Learned estimates of DFT results for known or invented materials.

ML-hybrid DFT (HSE06) run on a-As₁₄S₈₆ (remark: a learned potential made the glass) finished: predicted E_g excluding tail states = 3.04 eV
ML-r2SCAN+U run on AsVO4 (I41/amd) finished: E_form = -1.80 eV per atom
ML-DFT (r2SCAN) run on GaTe (Fm-3m), (110) surface finished: specific surface energy = 0.24 J/m^2
an ML model of a dielectric-dependent hybrid+SOC run on La0.5Y0.5ScO3/KTa0.25Sb0.75O3 on K0.5Na0.5Ta0.25Nb0.75O3(001) (remark: this method failed a lab check) finished: valence-band offset (La₀.₅Y₀.₅ScO₃ minus KTa₀.₂₅Sb₀.₇₅O₃) = 0.59 eV
ML-HSE06+SOC run on Si₀.₄₆₈₇₅Ge₀.₅₃₁₂₅/Si₀.₇₈₁₂₅Ge₀.₂₁₈₇₅ grown on Ge(110) (remark: this method failed a lab check) finished: conduction-band offset (Si₀.₇₈₁₂₅Ge₀.₂₁₈₇₅ minus Si₀.₄₆₈₇₅Ge₀.₅₃₁₂₅) = -0.20 eV
ML-DFT (r2SCAN) run on BaV₂Al₂₀ (No. 227) (remark: without LO-TO splitting) finished: highest Γ-point phonon frequency = 414 1/cm
ML-r2SCAN+rVV10 run on DyICl₂ (No. 12) finished: hole mass = 1.76 m_0
ML-DFT (r2SCAN) run on Br in Al at 600 K finished: free energy of solute segregation to grain boundaries = -1.63 eV
ML-DFT (PBEsol) run on La2YMg11Ag2Pd (C2) finished: bulk modulus K = 48.6 GPa
ML-hybrid DFT (HSE06) run on Sr₄Ta₂O₉ (No. 14), substitutional S impurity at the O site (S(O)) (remark: further charges may be stable) finished: transition level ε(0/+1) measured from the VBM = 1.54 eV
ML-r2SCAN with HSE06 band edges run on HgRh₂S₄ (No. 227), antisite Rh on the Hg sublattice (Rh(Hg)) (remark: further charges may be stable) finished: transition level ε(-1/0) measured from the VBM = 1.15 eV
ML-DFT (r2SCAN) run on MgLa5Si6 (C2/m), neutral Mg vacancy, Mg-rich finished: E_form = 1.04 eV